amorphous Nb60Zr40 oxynitride with 30% N by ML-r2SCAN with HSE06's shift (remark: a learned potential made the glass; this method failed a lab check) -> estimated Tauc gap 3.17 eV
Fm-3m Cu(100) on P4/nmm TmOI(001) by ML-r2SCAN+rVV10 with HSE06 band edges (remark: this method failed a lab check; 4f levels left out) -> electron barrier 1.01 eV
β-AlIn0.5Sc0.5O3–β-Al1.25In0.5Ga0.25O3 heterointerface on a (001) β-Al0.5In0.5GaO3 substrate by an ML model of a dielectric-dependent hybrid + spin-orbit coupling (remark: this method failed a lab check) -> electron barrier from the first layer into the second -0.44 eV
a-Ca49Ge15Se36 by ML-r2SCAN+rVV10 (remark: a learned potential made the glass) -> Young's modulus 39.6 GPa
Ni4B3 in contact with InGaP2(001) by ML-r2SCAN -> interface energy 1.04 J/m²
Tc3Ni/a-HfO2 by ML-r2SCAN (remark: a learned potential made the glass; this method failed a lab check) -> effective work function 4.17 eV
ordered Ga0.5Al1.5Sc [P4/mmm, no. 123] by ML-r2SCAN -> energy of formation -0.49 eV per atom
Ca4MgO5 [P3m1, no. 156], Mg_i, at the defect's most favorable μ limit by ML-r2SCAN with HSE06 band edges (remark: further charges may be stable) -> formation energy with Fermi level in mid gap 0.57 eV
BeLiP [F-43m, no. 216], (110) face by an ML model of the study of adsorption in HSE06 (starting from r2SCAN+rVV10's structures) -> adsorption energy of CO by HSE06 -0.55 eV
GePdS3 [C2/m, no. 12], Sb_Ge by an ML model of the study of a defect (r2SCAN+rVV10, against HSE06's band edges) (remark: further charges may be stable) -> defect's formation energy in mid-gap, under the growth that favours it 1.08 eV
MgBe8P6 [P2/c], (010) surface, from the bulk band edges by ML-r2SCAN -> ionization potential 4.83 eV
Cd2HgO12Zr3 [P2/c, no. 13] by ML-r2SCAN+U, with HSE06's ε∞ -> static permittivity 15.4
Co3Cs2IrNaTe6 [R-3m, no. 166] by ML-r2SCAN+rVV10 -> shear modulus 18.6 GPa
amorphous 65.8SiO2·28.9Sc2O3·5.4La2O3 by ML-r2SCAN (remark: a learned potential made the glass) -> formation energy -3.31 eV/atom
InBr(010) deposited on PbSe(110) by ML-r2SCAN+rVV10 with HSE06 band edges -> valence offset (film less substrate) 0.03 eV
Al(001)–baddeleyite-type ZrO2(001) interface by ML-r2SCAN+rVV10 (remark: this method failed a lab check) -> work of separation 1.29 J/m²